ML estimates for materials that may not exist (not calculations).

TaNiIrGa [I-4m2] | ML-DFT-r2SCAN | elastic stiffness constant C66: 147 GPa
RbCrTi₂N₄ [Imma] | ML-DFT-PBEsol | abs((N_↑ − N_↓)/(N_↑ + N_↓)) at EF: 0 %